ML-r2SCAN+rVV10 gives Re(0001) on top of molybdite-type MoO3(100) (remark: this method failed a lab check) a work of separation of 1.50 J/m².